| formula | space group | system | method | remark | result |
|---|---|---|---|---|---|
| amorphous Y65Al35 | - | - | ML-r2SCAN | a learned potential made the glass; the modulus is about 15% above a fully relaxed glass's | Young's modulus 55 GPa |
| LiHoGaPS6 | Pnnm | (121) surface | ML-r2SCAN+rVV10 | 4f levels left out | ionization potential 5.97 eV |
| triclinic Ca₃Sc₃N₅ | P1̄, triclinic | - | ML-r2SCAN | - | static dielectric constant 18.8 |
| Ge/GaAs₀.₁₂₅P₀.₅₆₂₅Sb₀.₃₁₂₅ on a (001) Ge substrate | - | - | ML-HSE06 with spin–orbit coupling | this method failed a lab check | electron barrier from the first layer into the second 0.29 eV |
| glassy Si–As–Se (82 at.% Si, 9 at.% As and 9 at.% Se) | - | - | ML-r2SCAN+rVV10 | a learned potential made the glass | density 3.35 g/cm³ |
| cubic OsPdSb₆ | Pn3̄, cubic | - | ML-r2SCAN+rVV10 | - | formation energy -0.20 eV/atom |
| RbCaYTa2O8 | Cc | - | ML-r2SCAN | - | electronic permittivity by r2SCAN 3.98 |
| phosphorene monolayer supported on Tl(0001) | - | - | ML-r2SCAN+rVV10 with HSE06 band edges | this method failed a lab check | electron barrier 0.29 eV |
| crystalline Mo3OsN4 on amorphous HfO2 with 2 O/nm² between them | - | - | ML-r2SCAN | a learned potential made the glass | unrelaxed work of separation 3.13 J/m² |
| tetragonal PbZrO₄ | I4₁/a, tetragonal | - | ML-r2SCANh | - | electronic permittivity 5.57 |
| monoclinic ScBe₉B₄S₂ | C2/m, monoclinic | - | ML-r2SCAN | - | shear modulus 115 GPa |
| tetragonal MoFeCo₆ | P4/mmm, tetragonal | - | ML-r2SCAN | - | plasma frequency 3.85 eV |